# Learned estimates of DFT results for real and hypothetical materials (not calculations)

| Crystal | Theory | Interface energy [J/m²] |
|---|---|---|
| Pd2B/c-BN(110) | ML-DFT-r2SCAN | 3.75 |